{"formula": "GaPSe3S", "sg": "P1", "xc": "ML-r²SCAN+rVV10", "shear modulus [GPa]": 17.7}